Estimated by a model fitted to DFT

crystal	space group	case	functional	remark	result
alpha-Al2O3	R-3c	Hf on Al's site next to S on O's site	estimated HSE	shallow levels aren't counted	(+5/+3) transition level below the conduction band 7.91 eV
monoclinic HfO2	P21/c	Na on Hf's site next to Sc on Hf's site	estimated HSE	shallow levels aren't counted	(-2/-4) transition level below the conduction band 3.66 eV